Within ML-r2SCAN, orthorhombic SnPd3Y3 [No. 63] is found to have an ε_2^inter(1 eV) of 37.
NbNi3 [P63/mmc] was studied in ML-r2SCAN, where its ε_2^inter(1 eV) equals 34.